Compound	Space group	Functional	Index of refraction
AlLiO2	R-3m, #166	ML-HSE	1.7
CuMg3InTe5	P1	ML-HSE	2.5
Tb5O10S2F3	P6_3, #173	ML-HSE	1.8
Mg2Sr4Si4Sb2O11	P-1, #2	ML-r2SCAN and r2SCAN+rVV10	2.1
PbSr2O4	P4_122, #91	ML-B3LYP, of the electrons alone, at long wavelengths	1.9
Fe4MnMgO8	F-43m, #216	ML-HSE	2.2
CaB2Se4	Cccm	ML-HSE	2.4
Ti2PtBa8O14	C2, #5	ML-r²SCAN	2.1
K4Ti4Zn2Te6O5	Cmcm	ML-r²SCAN	2.7
NaCaInF6	P321	ML-r2SCAN, of the electrons alone, at long wavelengths	1.43
FeZn2TeO6	C2/c, #15	ML-HSE	2.0
C23H15NO	P-1, #2	ML-r2SCAN and r2SCAN+rVV10	1.9
ordered Ba0.75Ca0.25S	P4/mmm, #123	ML-HSE	2.1
SnNaCsF6	Pbcm, #57	ML-r²SCAN	1.41
Mo3RuSe4S4	P3m1, #156	ML-r2SCAN and r2SCAN+rVV10	3.7
BaCa2As2	P-3m1	ML-r2SCAN and r2SCAN+rVV10	2.6
Ca5Au2O8	I4/mmm	ML-r²SCAN	2.1
WMn2PO6	P1, #1	ML-HSE	2.2
BiCoF5	C2/c	ML-HSE	1.62
NaIO2F2	Cmcm, #63	ML-HSE	1.59
Ag2V2Hf3K3O10	P-1, #2	ML-HSE	2.2
ordered GeSe0.25S0.75	P-1, #2	ML-HSE	3.2
Pb5Y4RbF23	Pm-3m, #221	ML-r²SCAN	1.64
Nb2Sc2CdBa3O12	P2_1/m, #11	ML-r2SCAN, of the electrons alone, at long wavelengths	2.2